ML-G0W0 with spin-orbit coupling gives Sr3FeZr4O12 (C2) a predicted band gap of 2.72 eV.

ML-hybrid DFT (HSE06) predicts that Mg2F7 (C2/c) has a predicted band gap of 3.79 eV.

ML-hybrid DFT (HSE06) gives triclinic AcIn₄O₆(OH)₃ (P1̄) a predicted band gap of 3.50 eV.

ML-hybrid DFT (HSE06) predicts that orthorhombic InPa₃N₆ (Cmc2₁) has a predicted band gap of 2.65 eV.

ML-hybrid DFT (HSE06) predicts that MgBO3 (R-3) has a predicted band gap of 5.60 eV.

ML-hybrid DFT (HSE06) gives orthorhombic CsCuCoF₆ (Imma) a predicted band gap of 3.28 eV.

ML-hybrid DFT (HSE06) predicts that tetragonal BaPd₄MnAs₂ (P4/mmm) has a predicted band gap of 0.00 eV.

ML-evGW0 predicts that Sr6ScAl(GaO3)6 (R-3) has a predicted band gap of 6.33 eV.

ML-hybrid DFT (HSE06) gives monoclinic CoMn₂Se₃ (P2₁/m) a predicted band gap of 0.21 eV.

ML-hybrid DFT (HSE06) predicts that rhombohedral PbS₂ (R3̄m) has a predicted band gap of 0.84 eV.

ML-hybrid DFT (HSE06) predicts that monoclinic CuMn₂AlO₆ (C2/m) has a predicted band gap of 2.42 eV.

ML-hybrid DFT (HSE06) predicts that monoclinic Ca₂Zn₂TiS₅ (C2/m) has a predicted band gap of 1.26 eV.